Within ML-r2SCAN meta-GGA, W3Y on amorphous HfO2 (remark: a learned potential made the glass) is found to have a unrelaxed work of separation of 3.24 J/m².